Estimated by a model fitted to DFT

ML-estimated r2SCAN+rVV10 run on CuAu(101)/ZnTiO3(0001) interface (remark: this method failed a lab check: a work of adhesion's change between two substrates) finished: interface separation energy = 1.02 J/m2
ML-estimated r2SCAN+rVV10 run on Ba5Ta4O15(0001) with a Hf2Te(100) overlayer (remark: this method failed a lab check: work of separation) finished: work of separation per unit area = 0.83 J/m2
ML-estimated r2SCAN+rVV10 run on P6/mmm HfB2(0001) on P63/mmc Ti2GaN(0001) finished: work of separation per unit area = 8.79 J/m2
ML-estimated r2SCAN+rVV10 run on InN(11-20) with an YGa2(10-11) overlayer (remark: this method failed a lab check: work of separation) finished: work of separation per unit area = 1.87 J/m2
ML-estimated r2SCAN+rVV10 run on FePt(101) with a NbTe4(110) overlayer finished: work of separation per unit area = 1.27 J/m2
ML-estimated r2SCAN+rVV10 run on La2Zr2O7(110) with a SrTiO3(110) overlayer finished: work of separation per unit area = 1.1 J/m2
ML-estimated r2SCAN+rVV10 run on YbHg(111) with a TiW(111) [bcc (111)] overlayer finished: work of separation per unit area = 2.4 J/m2
ML-estimated r2SCAN+rVV10 run on RbN3(001) with an AgBr(100) overlayer finished: work of separation per unit area = 0.23 J/m2
ML-estimated r2SCAN+rVV10 run on MgB9N(0001) with a TlBiTe2(01-12) overlayer finished: work of separation per unit area = 1.06 J/m2
ML-estimated r2SCAN+rVV10 run on Ni(111) on NiSi2(110) (fluorite structure) (remark: this method has passed no lab check, and failed one on pairs that react) finished: interface separation energy = 4.08 J/m2
ML-estimated r2SCAN+rVV10 run on P4/mmm TiAlN2(110) [rock salt (100)] on P63/mmc NbSe2(0001) finished: work of separation per unit area = 1.55 J/m2
ML-estimated r2SCAN+rVV10 run on Cu3Au(111) with a TiAl3(101) overlayer finished: work of separation per unit area = 3.26 J/m2
ML-estimated r2SCAN+rVV10 run on Mg(0001)/Mo-terminated Mo3Si(110) interface (remark: this method has passed no lab check, and failed one on pairs that react) finished: interface separation energy = 2.62 J/m2
ML-estimated r2SCAN+rVV10 run on KLaO2(10-14) with a WO3(001) overlayer finished: work of separation per unit area = 0.47 J/m2
ML-estimated r2SCAN+rVV10 run on La2O2Se(01-11) with a Co2MnGe(100) overlayer (remark: this method failed a lab check: work of separation) finished: work of separation per unit area = 1.67 J/m2
ML-estimated r2SCAN+rVV10 run on KBr(110) with a TaIr3(110) overlayer (remark: this method failed a lab check: work of separation) finished: work of separation per unit area = 0.8 J/m2
ML-estimated r2SCAN+rVV10 run on Pnma Ni2Si(001) on P3221 SiO2(10-10) (remark: this method failed a lab check: work of separation) finished: work of separation per unit area = 2.6 J/m2
ML-estimated r2SCAN+rVV10 run on Fd-3m NdPt2(100) on F-43m ZnS(100) (remark: this method failed a lab check: work of separation) finished: work of separation per unit area = 2.37 J/m2
ML-estimated r2SCAN+rVV10 run on ScAs(100) with a Tb(10-10) overlayer finished: work of separation per unit area = 1.98 J/m2
ML-estimated r2SCAN+rVV10 run on Pm-3m BaSnO3(110) on P4/nmm AcOCl(001) finished: work of separation per unit area = 1.25 J/m2
ML-estimated r2SCAN+rVV10 run on MnPt(001) with a MnGa(001) overlayer finished: work of separation per unit area = 4.27 J/m2
ML-estimated r2SCAN+rVV10 run on KMgF3(110) with a Ge(100) overlayer finished: work of separation per unit area = 0.55 J/m2
ML-estimated r2SCAN+rVV10 run on Ga(100) with a Ta2B(101) overlayer finished: work of separation per unit area = 3.54 J/m2
ML-estimated r2SCAN+rVV10 run on Fm-3m Au(111) on Pm-3m Ba3SnO(111) finished: work of separation per unit area = 2.08 J/m2